Approximate values from a learned model for possibly hypothetical materials.

| compound | symmetry | system | method | remark | result |
|---|---|---|---|---|---|
| Ag$_{2}$MgI$_{2}$Br$_{2}$ | #227 | - | ML-r2SCAN+rVV10 | - | shear modulus 8.0 GPa |
| cesium titanium sulfide (Cs$_{2}$TiS$_{3}$) | #63 | - | ML-DFT-r2SCAN | without LO-TO splitting | highest zone-center phonon 447 cm-1 |
| ScSb on c-BN(001) | - | - | ML-DFT-r2SCAN | - | interface energy 2.93 J/m² |
| intermetallic ZrNbBi | #62 | (112)-oriented surface | ML-DFT-r2SCAN | - | work function 3.92 eV |